These calculated values have been blurred a little, so none is exact

baddeleyite-type hafnium(IV) oxide, Al–Zr defect pair (Al_Hf–Zr_Hf); approximate HSE06; binding energy (positive if they attract) (between neutral defects): 0.12 eV